{"formula": "TaB–Cd2SeTe(001) interface", "xc": "ML-r2SCAN with HSE06 band edges", "remark": "this method failed a lab check", "hole injection barrier [eV]": 0.98}
{"formula": "KCrO4", "sg": "P21/c, no. 14", "xc": "ML-r2SCAN+U shifted to the HSE06 gap", "Δn(λ → ∞)": 0.076}
{"formula": "lutetium vanadate", "sg": "I41/a, no. 88", "case": "H interstitial", "xc": "ML-r2SCAN with HSE06 band edges", "remark": "further charges may be stable", "E_CBM - E(0/+) [eV]": 1.55}
{"formula": "C12I10S2Se2", "sg": "P21", "xc": "ML-r2SCAN+rVV10 shifted to the HSE06 gap", "Δn(λ → ∞)": 0.34}
{"formula": "Nb8Sn2Sb", "sg": "C2/m", "xc": "ML-r²SCAN", "hyperbolic bandwidth [eV]": 0.000}
{"formula": "La2Pt4AlSn3", "sg": "P-4m2", "xc": "ML-r²SCAN", "lowest-energy plasmon [eV]": 13.2}
{"formula": "P63/mmc Zr3Al3C5(0001) on Fm-3m Au(100), fit 4", "xc": "ML-r2SCAN+rVV10", "ΔΦ (Zr3Al3C5 relative to Au) [eV]": -2.23}
{"formula": "LuZnPO", "sg": "P4/nmm, no. 129", "case": "at a temperature of 300 K", "xc": "ML-r²SCAN", "volumetric heat capacity at constant volume [MJ/(m³ K)]": 2.27}
{"formula": "MgInAlTe3Se", "sg": "P1, no. 1", "xc": "ML-r2SCAN+rVV10 and r2SCAN", "polaron binding energy for electrons [meV]": 19}
{"formula": "CuZn(110) on MoO2(−101) (tugarinovite type)", "xc": "ML-r2SCAN+rVV10", "remark": "this method failed a lab check", "min(W_sep, 2γ_metal) [J/m²]": 0.95}
{"formula": "Sc8CoGa2", "sg": "C2/m, no. 12", "xc": "ML-r²SCAN", "shear-wave speed c_s [km/s]": 2.91}
{"formula": "ZrMnGe2", "sg": "Pbam, no. 55", "xc": "ML-r²SCAN", "Re ε_r at 633 nm wavelength": 5.3}
{"formula": "MgZr4Ga9CuNi7", "sg": "P-6m2, no. 187", "xc": "ML-r²SCAN", "unscreened Drude plasma energy [eV]": 3.30}
{"formula": "BaCe2MnTe5", "sg": "I4/mcm", "xc": "ML-r²SCAN", "m*_DOS (electrons) [mₑ]": 1.21}
{"formula": "Y2Pt", "sg": "Pnma", "xc": "ML-r²SCAN", "luminous transmittance of a 10 nm thick film [%]": 31.9}
{"formula": "calcium metatantalate", "sg": "Pbcn, no. 60", "case": "at a temperature of 300 K", "xc": "ML-r²SCAN", "phonon thermal conductivity for a grain size of 100 nm [W/m·K]": 3.10}
{"formula": "Hf4ZrC5", "sg": "I4/m, no. 87", "xc": "ML-r²SCAN", "T_Debye [K]": 579}
{"formula": "Tl4InF7", "sg": "P-1", "xc": "ML-r2SCAN+U", "glass limit of κ_lat [W/m·K]": 0.350}
{"formula": "Ti3CdPt2", "sg": "Pmmm, no. 47", "xc": "ML-r²SCAN", "elastic constant C13 [GPa]": 112}
{"formula": "In2Ag", "sg": "P4/mmm, no. 123", "xc": "ML-r²SCAN", "phonon free energy at 298 K [meV per atom]": -77}
{"formula": "gallium antimonate", "sg": "Cmmm, no. 65", "xc": "ML-r²SCAN", "c_v at 298 K [J g⁻¹ K⁻¹]": 0.422}
{"formula": "CaSr2AlO4Br", "sg": "I4/mcm, no. 140", "case": "vacancy on the O sublattice, under the most favorable growth conditions for the defect", "xc": "ML-r2SCAN with HSE06 band edges", "remark": "further charges may be stable", "formation energy at the VBM for charge state -1 [eV]": 7.04}
{"formula": "Cu2InZnSe4", "sg": "Pmn21, no. 31", "xc": "ML-r2SCAN+rVV10", "largest principal value of ω_p [eV]": 2.72}
{"formula": "K3Al2Bi3", "sg": "Cmcm", "xc": "ML-r2SCAN shifted to the HSE06 gap + spin-orbit coupling", "direct absorption edge (α = 10 μm⁻¹) [eV]": 1.38}
{"formula": "CaSn2Rh", "sg": "Cmcm", "xc": "ML-r²SCAN", "hyperbolic bandwidth [eV]": 0.000}
{"formula": "RbBi2Cl6", "sg": "P-31m", "xc": "ML-r2SCAN+U+rVV10 shifted to the HSE06 gap", "refractive index for 589 nm light polarised parallel to the c-axis": 1.94}
{"formula": "Na2ThSnTe4", "sg": "P2/m, no. 10", "xc": "ML-r2SCAN+rVV10", "atomic volume [A^3/atom]": 32.9}
{"formula": "Al2Mn3Ti(PO4)6", "sg": "P1, no. 1", "xc": "ML-r2SCAN+U", "energy separation to the next valence band of the same spin [eV]": 0.276}
{"formula": "MnCo3Si4", "sg": "R3, no. 146", "xc": "ML-r²SCAN", "d ln M/d ln V": 2.46}
{"formula": "cesium hexaiodoplatinate(IV)", "sg": "Fm-3m, no. 225", "case": "(1 1 1) surface", "xc": "ML-r2SCAN+rVV10", "isotropic surface stress f (tensile positive) [N/m]": 0.05}
{"formula": "CsSr3BiO6", "sg": "R-3c", "xc": "ML-r²SCAN", "modulus of elasticity [GPa]": 101}
{"formula": "Y8CuAg6Pt3", "sg": "Pmm2", "xc": "ML-r²SCAN", "DOS at the Fermi level [per eV per atom]": 0.634}